Estimated by a model fitted to DFT

estimated r2SCAN+rVV10 run on NbN (10-11) (P-6m2) on Yb (111) (Fm-3m) finished: work of interfacial separation = 2.28 J/m2
estimated r2SCAN+rVV10 run on TaTe2 (20-1) (C2/m) on Cr2AlC (0001) (P6_3/mmc) finished: work of interfacial separation = 1.94 J/m2
estimated r2SCAN+rVV10 run on LiPd (10-10) (P-6m2) on CaTe (100) (Fm-3m) (remark: this method failed a lab check: work of separation) finished: work of interfacial separation = 1.42 J/m2
estimated r2SCAN+rVV10 run on LiAlSi (110) (F-43m) on Cu2ZnSiTe4 (110) (I-42m) finished: work of interfacial separation = 0.87 J/m2
estimated r2SCAN+rVV10 run on InTe (111) (Fm-3m) on Nb3B2 (100) (P4/mbm) finished: work of interfacial separation = 2.25 J/m2
estimated r2SCAN+rVV10 run on TaRu (110) (P4/mmm) on FePt (101) (P4/mmm) finished: work of interfacial separation = 4.56 J/m2
estimated r2SCAN+rVV10 run on SrO (100) (Fm-3m) on BAs (110) (F-43m) finished: work of interfacial separation = 0.48 J/m2
estimated r2SCAN+rVV10 run on F-43m VFeSb(100) on Fm-3m LiF(100) finished: work of interfacial separation = 0.51 J/m2
estimated r2SCAN+rVV10 run on Fe3Si (110) (Fm-3m) on Sb2Se3 (100) (Pnma) (remark: this method failed a lab check: work of separation) finished: work of interfacial separation = 1.68 J/m2
estimated r2SCAN+rVV10 run on PtCoO2 (11−20)–Re (0001) interface (remark: this method has passed no lab check, and failed one on pairs that react) finished: work of separation (WoS) = 3.16 J/m2
estimated r2SCAN+rVV10 run on Mo3Te4 (01-12) (R-3) on CdS (110) (F-43m) (remark: this method failed a lab check: work of separation) finished: work of interfacial separation = 0.37 J/m2
estimated r2SCAN+rVV10 run on SiGe (110) (F-43m) on Ga2O3 (01-12) (R-3c) finished: work of interfacial separation = 1.72 J/m2
estimated r2SCAN+rVV10 run on PdTe2 (0001) (P-3m1) on Li2CeP2 (0001) (P-3m1) (remark: this method failed a lab check: work of separation) finished: work of interfacial separation = 0.66 J/m2
estimated r2SCAN+rVV10 run on ScPt3 (100) (Pm-3m) on BaZrN2 (001) (P4/nmm) (remark: this method failed a lab check: work of separation) finished: work of interfacial separation = 2.11 J/m2
estimated r2SCAN+rVV10 run on HfIr3 (111) (Pm-3m) on LaRh (001) (Cmcm) finished: work of interfacial separation = 3.21 J/m2
estimated r2SCAN+rVV10 run on Co2MnSi (111) (Fm-3m) on CuI (110) (F-43m) (remark: this method failed a lab check: work of separation) finished: work of interfacial separation = 1.59 J/m2
estimated r2SCAN+rVV10 run on NbTe4 (100) (P4/mcc) on NbSe3 (001) (P2_1/m) finished: work of interfacial separation = 0.33 J/m2
estimated r2SCAN+rVV10 run on RuAl (100) (Pm-3m) on TmIn3 (100) (Pm-3m) finished: work of interfacial separation = 4.17 J/m2
estimated r2SCAN+rVV10 run on Fddd TiSi2(001) on Pnma SrCaGe(001) (remark: this method failed a lab check: work of separation) finished: work of interfacial separation = 1.43 J/m2
estimated r2SCAN+rVV10 run on PtIn2 (110) (Fm-3m) on Cu2SnS3 (010) (Cc) (remark: this method failed a lab check: work of separation) finished: work of interfacial separation = 1.19 J/m2
estimated r2SCAN+rVV10 run on TaN (10-10) (P-6m2) on PdSi (011) (Pnma) finished: work of interfacial separation = 1.52 J/m2
estimated r2SCAN+rVV10 run on Pb (100) (Fm-3m) on Ti8C5 (01-12) (R-3m) finished: work of interfacial separation = 1.77 J/m2
estimated r2SCAN+rVV10 run on PdCoO2 (0001) (R-3m) on Co (111) (Fm-3m) finished: work of interfacial separation = 4.57 J/m2
estimated r2SCAN+rVV10 run on HfW2 (110) (Fd-3m) on ScB12 (100) (Fm-3m) finished: work of interfacial separation = 5.71 J/m2